crystal & space group & method & result \\
\hline
amorphous Ga35Si12S53 & - & an ML model of a learned potential & density (d) 3.07 g/cm3 \\
W(110) coating on MgSiN2(010) & - & ML-r2SCAN+rVV10 with HSE06 band edges & Schottky barrier to the conduction band 2.59 eV \\
triclinic LaAcCa2SbP3O15 & P-1 & ML-r2SCAN, quasi-harmonic to first order & mean linear thermal expansion coefficient at room temperature from r2SCAN 8.2 ppm/°C \\
tetragonal HfPt2Ge & I4/mmm & ML-r2SCAN meta-GGA & estimated E_gap 0.00 eV \\